Machine-learning estimates, not calculations

- cubic BaNbO3 (100) grown on marcasite-type osmium diantimonide (010): surrogate r2SCAN+rVV10 (remark: this method failed a lab check: work of separation) W_sep 1.21 J m-2
- orthorhombic iridium monosilicide (011) grown on tetragonal iron palladium (101): surrogate r2SCAN+rVV10 W_sep 3.11 J m-2